Task: estimate the ML-r2SCAN result for La3Al13Fe2GeIr3 (Imm2).
Answer: real part of the dielectric constant at a wavelength of 633 nm 2.9